Crystal, Symmetry, Theory, Hole eff. mass [mₑ]
Li4PaS4, "C2/m, #12", ML-r2SCAN meta-GGA, 23.8
SrPbSeS, "Pmm2, #25", ML-r2SCAN+rVV10, 0.259
Ba14Zn3Se8O9, "P-3, #147", ML-r2SCAN+rVV10, 2.67
O3MgSn2, "Ibam, #72", ML-r2SCAN meta-GGA, 0.76
KUBr6, "C2/m, #12", ML-r2SCAN+rVV10, 6.0
Ag2Ge3Br8, "C2/m, #12", ML-r2SCAN+rVV10, 1.31
Cs(H2)(OH), "Pmc21, #26", ML-r2SCAN+rVV10, 3.3
Li15Y2Al3Te13S2, Immm, ML-r2SCAN+rVV10, 0.76
C7H8ClCuTaS, P-1, ML-r2SCAN+rVV10, 9.9
HgCd2F6, P-6, ML-r2SCAN+rVV10, 5.9
Na3CsAg4F8, C2/m, ML-r2SCAN meta-GGA, 5.9
MgSbTaO6, "Cccm, #66", ML-r2SCAN meta-GGA, 2.07
C10H12BrNSe3, P21, ML-r2SCAN+rVV10, 5.9
AuCrS3, P21/m, ML-r2SCAN meta-GGA, 0.98
B3PO6, C2/c, ML-r2SCAN meta-GGA, 3.20
CaCo2O4, "Pmmn, #59", ML-r2SCAN+rVV10, 4.4
Ca3CdSi6O16, "Imm2, #44", ML-r2SCAN meta-GGA, 7.6
Ba2AmTaO6, "P21/c, #14", ML-r2SCAN meta-GGA, 4.2
Cs2TeS2, "Cmc21, #36", ML-r2SCAN+rVV10, 2.47
In2HfI4Br2, "C2/m, #12", ML-r2SCAN+rVV10, 0.84
TlWSbO6, "Ima2, #46", ML-r2SCAN meta-GGA, 4.1
HgCdSbCl, "Pmma, #51", ML-r2SCAN+rVV10, 0.38
C5H5N3O, "P21/c, #14", ML-r2SCAN+rVV10, 5.3
RaSiH6, "R-3m, #166", ML-r2SCAN meta-GGA, 0.95